Learned estimates of DFT results for real and hypothetical materials (not calculations).

- Sc<sub>2</sub>SiO<sub>5</sub> (P2<sub>1</sub>/c): ML-DFT-r2SCAN hole mass 4.2 m_e
- amorphous Hf49Si22Zr22Al7 oxide: ML-r2SCAN+rVV10 (remark: a learned potential made the glass) density 6.61 g/cm³
- CoErY<sub>8</sub>Tb (R-3m): ML-DFT-r2SCAN bulk modulus 40.3 GPa
- Ca2Zr7O16 (R-3), (01-12) surface, from the bulk band edges: ML-DFT-HSE06 ionization energy 7.46 eV
- Sc in Ir at 600 K: ML-DFT-r2SCAN free energy of segregation to grain boundaries -0.61 eV
- Sc<sub>9</sub>In<sub>6</sub>C<sub>13</sub> (P-3m1): ML-DFT-r2SCAN predicted band gap 0.00 eV
- interface of GaAs with Cd<sub>0.5625</sub>Mg<sub>0.4375</sub>S, pseudomorphic on GaAs(001): ML-HSE06 + SOC (remark: this method failed a lab check) hole barrier from the first layer into the second 1.82 eV
- amorphous SiO2/HfO2 with an oxide layer of 50% Ce and 50% Ga: ML-DFT-r2SCAN (remark: a learned potential made the glass; this method failed a lab check; the HfO2 is largely crystalline) threshold shift -0.279 V
- Zr<sub>4</sub>YN<sub>2</sub> (R-3m), (01-12) facet: an ML model of the study of adsorption in HSE06 (starting from r2SCAN's structures) adsorption energy of S by HSE06 -3.88 eV
- CuBMg<sub>2</sub>O<sub>8</sub> (C2/c): ML-DFT-r2SCAN electron effective mass 3.2 electron masses
- Sc<sub>2</sub>RbCsSe<sub>4</sub> (C2): ML-DFT-r2SCAN shear modulus 10.2 GPa
- interface of In<sub>0.75</sub>Ga<sub>0.25</sub>As<sub>0.75</sub>Sb<sub>0.25</sub> with Hg<sub>0.6875</sub>Mg<sub>0.3125</sub>S, pseudomorphic on InP(001): ML-HSE06 + SOC (remark: this method failed a lab check) hole barrier from the first layer into the second 1.31 eV
- non-crystalline As<sub>13</sub>Sb<sub>17</sub>Te<sub>70</sub> (at.%): an ML model of a learned potential density 5.89 g/cm³
- amorphous Si90Se6Sr4 oxide: ML-r2SCAN+rVV10 (remark: a learned potential made the glass) formation energy -2.91 eV/atom
- Al<sub>2</sub>Co<sub>5</sub>Mn (I4/mmm), (0 0 1) facet: ML-DFT-r2SCAN surface energy 2.46 J/m²
- rutile-structured TiO<sub>2</sub>(101) with a Zn(0001) overlayer: ML-r2SCAN+rVV10 with HSE06 band edges electron barrier 0.37 eV
- AuIn<sub>2</sub>(111)/ML SnO: ML-r2SCAN+rVV10 unrelaxed work of separation 0.44 J/m²
- Ir<sub>5</sub>Bi<sub>4</sub>Sc<sub>5</sub>Ca<sub>6</sub>O<sub>30</sub> (R3m): ML-DFT-r2SCAN bulk modulus 147 GPa
- interface between Ta<sub>3</sub>Sb and GaAs(100): ML-DFT-r2SCAN interface energy 0.86 J/m²
- Cmcm CsCuO(110) on I41/a CaMoO4(001): ML-r2SCAN+rVV10 (remark: this method failed a lab check) work of separation 0.24 J/m²
- a-ZrO<sub>2</sub> with a CNi metal gate: ML-DFT-r2SCAN (remark: a learned potential made the glass; this method failed a lab check) effective work function 4.27 eV
- GaMg<sub>2</sub>CuS<sub>4</sub> (I-42m), (1 1 0) facet: ML-DFT-r2SCAN surface energy 0.62 J/m²
- GaNi<sub>16</sub>La<sub>2</sub> (R3m), (11-20) facet: ML-DFT-r2SCAN surface energy 1.88 J/m²
- non-crystalline Ti<sub>0.73</sub>Ga<sub>0.27</sub>O<sub>0.87</sub>N<sub>0.66</sub>: ML-DFT-r2SCAN (remark: a learned potential made the glass) static dielectric constant 29.3